# Predictions of a model fitted to DFT for possibly hypothetical materials (not simulated directly)

[ML-DFT (r2SCAN)] MgV2S4 in I4122: electron effective mass = 3.1 m_e